Surrogate-model predictions

crystalline InGaZnO4, with Ga and Zn ordered in rows, 0 state of Mn_i; surrogate r2SCAN; energy barrier for diffusion (excluding formation): 0.45 eV